ML-r²SCAN+rVV10 with HSE06 band edges gives orthorhombic ZrGe2(010)/hexagonal BeO(10-10), fit 3 (remark: this method failed a lab check) an electron barrier of 4.42 eV.